# Estimates from a network trained on simulations for real and hypothetical materials

ML-r²SCAN run on AgCd2GaS4 (space group I-42m) finished: distance to the next valence band = 0.116 eV
ML-r²SCAN run on La2As4O13 (space group Amm2) finished: distance to the next valence band = 0.009 eV
ML-r²SCAN+rVV10 run on C10H8Cl2Cu2N2 (space group P21/c) finished: distance to the next valence band = 0.000 eV
ML-r²SCAN run on CdCu8Ni7Sb8S24 (space group P212121) finished: distance to the next valence band = 0.001 eV
ML-r²SCAN+rVV10 run on Ba3In2Sb4 (space group C2/c) finished: distance to the next valence band = 0.398 eV
ML-r²SCAN run on barium tetraborate (space group Pmn21) finished: distance to the next valence band = 0.003 eV
ML-r²SCAN+rVV10 run on TiSe2IBr (space group P-1) finished: distance to the next valence band = 0.213 eV
ML-r²SCAN+rVV10 run on ordered W0.5Mo0.5SSe (space group P-6m2) finished: distance to the next valence band = 0.095 eV
ML-r²SCAN+rVV10 run on Ra2CaSb2 (space group P-3m1) finished: distance to the next valence band = 0.666 eV
ML-r²SCAN+rVV10 run on Li2PbCaBr6 (space group R3) finished: distance to the next valence band = 0.426 eV
ML-r²SCAN run on BaY6Mg2O12 (space group P-4) finished: distance to the next valence band = 0.002 eV
ML-r²SCAN run on Ca3MgON2 (space group P4/mmm) finished: distance to the next valence band = 0.003 eV